## a-SiO2/a-HfO2 (oxide layer: 75% Be + 25% Ti)
ML-r²SCAN results
remark: a learned potential made the glass; this method failed a lab check; the HfO2 is largely crystalline
threshold shift: 0.12 V